Surrogate-model predictions

| Crystal | Functional | Remark | Result |
|---|---|---|---|
| NbAs₂(001) (C2/m) grown on GeS(100) (Pnma) | estimated r2SCAN+rVV10 | this method failed a lab check: work of separation | work of interfacial separation 1.75 J/m² |
| Fm-3m Ir(100) on P63/mmc Hf(10-10) | estimated r2SCAN+rVV10 | - | work of interfacial separation 6.66 J/m² |
| TiTc(110) (Pm3̄m) grown on CoB(001) (Pnma) | estimated r2SCAN+rVV10 | - | work of interfacial separation 4.81 J/m² |
| CuAu(101) (P4/mmm) grown on HoHg(100) (Pm3̄m) | estimated r2SCAN+rVV10 | - | work of interfacial separation 3.01 J/m² |
| La(111) on top of MoC(101̄1) | estimated r2SCAN+rVV10 | this method has passed no lab check, and failed one on pairs that react | work of separation (WoS) 3.03 J/m² |
| K₂O(111) (Fm3̄m) grown on SiGe(110) (F4̄3m) | estimated r2SCAN+rVV10 | - | work of interfacial separation 0.46 J/m² |
| Fe(100) (Im3̄m) grown on LaN(100) (Fm3̄m) | estimated r2SCAN+rVV10 | this method failed a lab check: work of separation | work of interfacial separation 1.52 J/m² |
| ZrS(001) (P4/nmm) grown on K₂PdCl₄(201) (P4/mmm) | estimated r2SCAN+rVV10 | this method failed a lab check: work of separation | work of interfacial separation 0.46 J/m² |
| ZnTe(110) (F4̄3m) grown on AlInAs₂(112) (P4̄m2) [zincblende (110)] | estimated r2SCAN+rVV10 | - | work of interfacial separation 1.24 J/m² |
| Cmcm YGe3(010) on P4/nmm LaCuOSe(101) | estimated r2SCAN+rVV10 | this method failed a lab check: work of separation | work of interfacial separation 1.64 J/m² |
| Pbam Ti9Se2(100) on Fm-3m LaH2(111) | estimated r2SCAN+rVV10 | - | work of interfacial separation 1.89 J/m² |
| Cr(110) on top of TaB(111) | estimated r2SCAN+rVV10 | this method has passed no lab check, and failed one on pairs that react | work of separation (WoS) 4.42 J/m² |